Estimated by a model fitted to DFT

We ran ML-estimated HSE06 on interstitial N next to interstitial Na in 4H-SiC and found that its binding energy for E_F pinned at mid-gap is 0.88 eV.
We ran ML-predicted HSE06 on a nearest-neighbor pair of an O_i interstitial and barium on the hafnium site in ferroelectric orthorhombic HfO2 and found that its neutral-state association energy is 1.45 eV.
When a vacant aluminum site beside cadmium on the aluminum site in theta-Al2O3 is calculated with ML-estimated HSE06 (remark: shallow levels aren't counted), the +2/+1 charge-state transition energy above the VBM is 0.12 eV.
We ran ML-HSE06 on one Fe atom in an interstitial position paired with a single As atom replacing Si at nearest-neighbour distance in diamond cubic Si (Fd-3m) and found that its equilibrium binding energy at mid-gap is -0.17 eV.